- Sr₂Ir₄In₃Sn [P6̄m2]: ML-r²SCAN spectral width of the hyperbolic regime 0.000 eV